formula, theory, remark, hole barrier from the first layer into the second [eV]
β-Al1.25In0.5Ga0.25O3/β-AlIn0.25Ga0.75O3 on β-Al1.5Ga0.5O3(010), an ML model of a dielectric-dependent hybrid with spin–orbit coupling, this method failed a lab check, -0.01
β-Al₀.₂₅Ga₁.₇₅O₃/β-Ga₂O₃ interface (substrate: β-In₀.₂₅Ga₁.₇₅O₃(010)), an ML model of a dielectric-dependent hybrid with spin–orbit coupling, this method failed a lab check, 0.03
K₀.₅Ag₀.₅Ta₀.₅Nb₀.₅O₃/KTaO₃ interface (substrate: BaTiO₃(001)), an ML model of a dielectric-dependent hybrid with spin–orbit coupling, this method failed a lab check, 0.38
β-Al0.75In0.5Ga0.75O3/β-AlIn0.25Ga0.75O3 on β-Al1.5Ga0.5O3(−201), an ML model of a dielectric-dependent hybrid with spin–orbit coupling, this method failed a lab check, 0.37
La₀.₅Bi₀.₅InO₃/SrSnO₃ interface (substrate: Ba₀.₅Sr₀.₅ZrO₃(001)), an ML model of a dielectric-dependent hybrid with spin–orbit coupling, this method failed a lab check, 1.16
BaSnO₃/LaGaO₃ interface (substrate: SrSnO₃(001)), an ML model of a dielectric-dependent hybrid with spin–orbit coupling, this method failed a lab check, -0.59
β-Al1.5In0.5O3/β-Al0.25In0.25Ga1.5O3 on β-Al0.5Ga1.5O3(010), an ML model of a dielectric-dependent hybrid with spin–orbit coupling, this method failed a lab check, -0.24
YScO3/La0.5Y0.5Sc0.5Lu0.5O3 on KTaO3(001), an ML model of a dielectric-dependent hybrid with spin–orbit coupling, this method failed a lab check, -0.25
β-In₀.₂₅Ga₁.₇₅O₃/β-Al₁.₂₅In₀.₂₅Ga₀.₅O₃ interface (substrate: β-AlIn₀.₅Ga₀.₅O₃(001)), an ML model of a dielectric-dependent hybrid with spin–orbit coupling, this method failed a lab check, 0.21
KTa₀.₅Sb₀.₅O₃/SrZr₀.₅Hf₀.₅O₃ interface (substrate: PbZr₀.₇₅Ti₀.₂₅O₃(001)), an ML model of a dielectric-dependent hybrid with spin–orbit coupling, this method failed a lab check, 0.06
K₀.₅Na₀.₅Nb₀.₅Sb₀.₅O₃/BiGaO₃ interface (substrate: SrTiO₃(001)), an ML model of a dielectric-dependent hybrid with spin–orbit coupling, this method failed a lab check, -1.39
β-Al0.25In0.25Ga1.5O3/β-In0.5Ga1.5O3 on β-Ga2O3(001), an ML model of a dielectric-dependent hybrid with spin–orbit coupling, this method failed a lab check, -0.11
PbTiO₃/KNbO₃ interface (substrate: LSAT(001)), an ML model of a dielectric-dependent hybrid with spin–orbit coupling, this method failed a lab check, 1.27
SrZrO₃/AgSbO₃ interface (substrate: SrTiO₃(001)), an ML model of a dielectric-dependent hybrid with spin–orbit coupling, this method failed a lab check, -0.99
K₀.₅Ag₀.₅NbO₃/SrSnO₃ interface (substrate: LaAl₀.₂₅In₀.₇₅O₃(001)), an ML model of a dielectric-dependent hybrid with spin–orbit coupling, this method failed a lab check, 0.94
β-Al₁.₂₅Ga₀.₇₅O₃/β-Al₀.₇₅Ga₁.₂₅O₃ interface (substrate: β-Ga₂O₃(2̄01)), an ML model of a dielectric-dependent hybrid with spin–orbit coupling, this method failed a lab check, -0.16
β-Al₁.₂₅Ga₀.₇₅O₃/β-Al₁.₅Ga₀.₅O₃ interface (substrate: β-Ga₂O₃(2̄01)), an ML model of a dielectric-dependent hybrid with spin–orbit coupling, this method failed a lab check, 0.08
Ba₀.₅Pb₀.₅ZrO₃/Ba₀.₅Sr₀.₅Hf₀.₇₅Sn₀.₂₅O₃ interface (substrate: LaScO₃(001)), an ML model of a dielectric-dependent hybrid with spin–orbit coupling, this method failed a lab check, 1.14
β-Al₀.₇₅In₀.₅Ga₀.₇₅O₃/β-AlIn₀.₅Ga₀.₅O₃ interface (substrate: β-Al₁.₂₅Ga₀.₇₅O₃(001)), an ML model of a dielectric-dependent hybrid with spin–orbit coupling, this method failed a lab check, 0.07
NaTa₀.₂₅Sb₀.₇₅O₃/BaSnO₃ interface (substrate: BaSnO₃(001)), an ML model of a dielectric-dependent hybrid with spin–orbit coupling, this method failed a lab check, 0.19
NaSbO₃/BiAl₀.₂₅Sc₀.₇₅O₃ interface (substrate: Ca₀.₅Pb₀.₅Sn₀.₅Ti₀.₅O₃(001)), an ML model of a dielectric-dependent hybrid with spin–orbit coupling, this method failed a lab check, -1.61
SrHfO3/BiInO3 on PbHfO3(001), an ML model of a dielectric-dependent hybrid with spin–orbit coupling, this method failed a lab check, -1.23
BiGaO₃/KTa₀.₇₅Sb₀.₂₅O₃ interface (substrate: GdBiO₃(001)), an ML model of a dielectric-dependent hybrid with spin–orbit coupling, this method failed a lab check, 0.95
β-In₀.₂₅Ga₁.₇₅O₃/β-Al₀.₅In₀.₅GaO₃ interface (substrate: β-Al₀.₅Ga₁.₅O₃(001)), an ML model of a dielectric-dependent hybrid with spin–orbit coupling, this method failed a lab check, -0.24
K₀.₅Na₀.₅TaO₃/SrZrO₃ interface (substrate: SrZrO₃(001)), an ML model of a dielectric-dependent hybrid with spin–orbit coupling, this method failed a lab check, 0.56
KNbO3/LaGa0.25Sc0.75O3 on NaTaO3(001), an ML model of a dielectric-dependent hybrid with spin–orbit coupling, this method failed a lab check, -0.15
BaSnO₃/Ba₀.₅Sr₀.₅TiO₃ interface (substrate: La₀.₅Y₀.₅ScO₃(001)), an ML model of a dielectric-dependent hybrid with spin–orbit coupling, this method failed a lab check, -0.91
LaInO₃/PbSn₀.₇₅Ti₀.₂₅O₃ interface (substrate: SrZrO₃(001)), an ML model of a dielectric-dependent hybrid with spin–orbit coupling, this method failed a lab check, -0.49
NaNb₀.₇₅Sb₀.₂₅O₃/NaTaO₃ interface (substrate: SrTiO₃(001)), an ML model of a dielectric-dependent hybrid with spin–orbit coupling, this method failed a lab check, 0.07
β-In0.5Ga1.5O3/β-In0.25Ga1.75O3 on β-Al0.25In0.25Ga1.5O3(001), an ML model of a dielectric-dependent hybrid with spin–orbit coupling, this method failed a lab check, 0.08
Ca₀.₅Pb₀.₅Zr₀.₅Hf₀.₅O₃/LaGaO₃ interface (substrate: SrHfO₃(001)), an ML model of a dielectric-dependent hybrid with spin–orbit coupling, this method failed a lab check, 0.91
β-Al₀.₇₅In₀.₅Ga₀.₇₅O₃/β-Al₁.₅Ga₀.₅O₃ interface (substrate: β-In₀.₂₅Ga₁.₇₅O₃(2̄01)), an ML model of a dielectric-dependent hybrid with spin–orbit coupling, this method failed a lab check, 0.54